WGe2N4 (space group P63/mmc) by ML-r²SCAN+rVV10 -> density ρ 7.86 g/cm^3